Output of a DFT surrogate for real and hypothetical materials:

* Al5 C3 P1 [P6₃mc, No. 186], antisite C on the P sublattice (C_P): ML-HSE06 (remark: further charges may be stable) (0/−) defect level above the top of the valence band 0.0 eV
* Se1 Zn1 [F-43m, No. 216], antisite Zn on the Se sublattice (Zn_Se): ML-HSE06 (remark: further charges may be stable) (0/−) defect level above the top of the valence band 2.2 eV
* Ca3AlN3 [P21/c], Si on N's site: ML-r2SCAN with HSE06 band edges (remark: further charges may be stable) (0/−) defect level above the top of the valence band 1.9 eV
* Ag3 Se4 Ta1 [P-43m, No. 215], substitutional Cd on the Ag site (Cd_Ag): ML-r2SCAN+rVV10 with HSE06 band edges (remark: further charges may be stable) (0/−) defect level above the top of the valence band 1.8 eV
* Hg1 P4 Sn2 Zn1 [I-4, No. 82], substitutional Si on the P site (Si_P): ML-HSE06 (remark: further charges may be stable) (0/−) defect level above the top of the valence band 0.1 eV
* Br1 Cu1 O2 Sr2 [R-3m, No. 166], substitutional N on the O site (N_O): ML-r2SCAN with HSE06 band edges (remark: further charges may be stable) (0/−) defect level above the top of the valence band 2.4 eV
* As2 Mg1 [I4₁22, No. 98], substitutional C on the As site (C_As): ML-HSE06 (remark: further charges may be stable) (0/−) defect level above the top of the valence band 0.5 eV
* zinc-blende AlSb, substitutional Fe on the Al site (Fe_Al): ML-HSE06 (remark: further charges may be stable) (0/−) defect level above the top of the valence band 0.4 eV
* La2HfO5 [P21/c], F on O's site: ML-DD-RSH-CAM (remark: further charges may be stable) (0/−) defect level above the top of the valence band 6.4 eV
* O6 Pb1 Se2 [P2₁/c, No. 14], substitutional vanadium on the Pb site: ML-HSE06 (remark: further charges may be stable) (0/−) defect level above the top of the valence band 2.4 eV
* Al2(CN2)3 [R-3c], Cu on Al's site: ML-r2SCAN with HSE06 band edges (remark: further charges may be stable) (0/−) defect level above the top of the valence band 1.9 eV
* Pa1 Rb3 Sn2 Te6 [C2/m, No. 12], Pa-site vacancy (V_Pa): ML-r2SCAN+rVV10 with HSE06 band edges (remark: further charges may be stable) (0/−) defect level above the top of the valence band 0.4 eV
* BaLa2ZnO5 [I4/mcm], N on O's site: ML-DD-RSH-CAM (remark: further charges may be stable) (0/−) defect level above the top of the valence band 2.7 eV
* ordered Mg₀.₇₅Zn₀.₂₅O [Cm, No. 8], substitutional Li on the Mg site (Li_Mg): ML-r2SCAN with HSE06 band edges (remark: further charges may be stable) (0/−) defect level above the top of the valence band 1.5 eV
* Ca3 O1 Si1 [Pm-3m, No. 221], H in an interstitial position (Hᵢ): ML-r2SCAN with HSE06 band edges (remark: further charges may be stable) (0/−) defect level above the top of the valence band 0.4 eV
* H1 Mo1 O6 V1 [P-1, No. 2], substitutional N on the O site (N_O): ML-DD-RSH-CAM (remark: further charges may be stable) (0/−) defect level above the top of the valence band 2.9 eV
* Cu1 F1 Se1 Sr1 [P4/nmm, No. 129], substitutional S on the F site (S_F): ML-r2SCAN with HSE06 band edges (remark: further charges may be stable) (0/−) defect level above the top of the valence band 0.1 eV
* Bi4 Ca12 Ge1 Pt2 Si1 [P2₁/c, No. 14], substitutional Pb on the Bi site (Pb_Bi): ML-r2SCAN+rVV10 with HSE06 band edges (remark: further charges may be stable) (0/−) defect level above the top of the valence band 0.2 eV
* defect chalcopyrite HgAl₂Te₄, antisite Te on the Al sublattice (Te_Al): ML-r2SCAN+rVV10 with HSE06 band edges (remark: further charges may be stable) (0/−) defect level above the top of the valence band 1.2 eV
* Ge3 Mg1 S4 [P-43m, No. 215], S-site vacancy (V_S): ML-DD-RSH-CAM (remark: further charges may be stable) (0/−) defect level above the top of the valence band 1.5 eV
* Cd1 F4 K1 Rb1 [I4mm, No. 107], substitutional Ba on the Cd site (Ba_Cd): ML-HSE06 (remark: further charges may be stable) (0/−) defect level above the top of the valence band 5.9 eV
* Au1 Rb1 Se1 [Cmcm, No. 63], substitutional N on the Se site (N_Se): ML-r2SCAN+rVV10 with HSE06 band edges (remark: further charges may be stable) (0/−) defect level above the top of the valence band 1.8 eV
* MgSeO4 [Cmcm], P on O's site: ML-HSE06 (remark: further charges may be stable) (0/−) defect level above the top of the valence band 3.9 eV
* As1 F6 K1 [R-3m, No. 166], substitutional C on the As site (C_As): ML-HSE06 (remark: further charges may be stable) (0/−) defect level above the top of the valence band 2.9 eV
* Ni1 Se3 Si2 [Cc, No. 9], substitutional O on the Se site (O_Se): ML-r2SCAN with HSE06 band edges (remark: further charges may be stable) (0/−) defect level above the top of the valence band 0.8 eV
* B1 Bi3 O9 Se1 [P6₃, No. 173], substitutional N on the Bi site (N_Bi): ML-r2SCAN with HSE06 band edges (remark: further charges may be stable) (0/−) defect level above the top of the valence band 1.8 eV
* Ag2CdSnS4 [I-42m], N on S's site: ML-DD-RSH-CAM (remark: further charges may be stable) (0/−) defect level above the top of the valence band 1.1 eV
* Ba1 Np2 Rb2 S7 [I4/mmm, No. 139], antisite Ba on the S sublattice (Ba_S): ML-DD-RSH-CAM (remark: further charges may be stable) (0/−) defect level above the top of the valence band 1.9 eV
* Al1 Ca1 F5 [C2/c, No. 15], substitutional Mg on the Al site (Mg_Al): ML-HSE06 (remark: further charges may be stable) (0/−) defect level above the top of the valence band 1.7 eV
* Ag1 In1 S2 [I-42d, No. 122], substitutional Sn on the In site (Sn_In): ML-DD-RSH-CAM (remark: further charges may be stable) (0/−) defect level above the top of the valence band 2.0 eV
* Al2 Se5 [C2/m, No. 12], substitutional N on the Se site (N_Se): ML-r2SCAN+rVV10 with HSE06 band edges (remark: further charges may be stable) (0/−) defect level above the top of the valence band 0.4 eV
* Ga1 N1 [P6₃mc, No. 186], substitutional Mg on the Ga site (Mg_Ga): ML-HSE06 (remark: further charges may be stable) (0/−) defect level above the top of the valence band 0.2 eV